compound & symmetry & functional & result \\
\hline
Zn2Ta2O7 & C2/m & ML-HSE06 & estimated least direct gap 5.38 eV \\
CsCr$_2$F$_7$ & No. 131 & ML-r2SCAN+U shifted to the HSE06 gap & onset of direct absorption at 10 per μm 6.76 eV \\
CeY$_6$Nb$_4$P$_2$Se$_9$ & No. 156 & ML-r2SCAN+rVV10 & states at Fermi level with spin-orbit coupling 0.270 per eV per atom \\
cubic gallium phosphide (110)/cubic zinc telluride (111)B interface, lattice match 2 & - & ML-r2SCAN+rVV10 & interface dipole -0.13 eV \\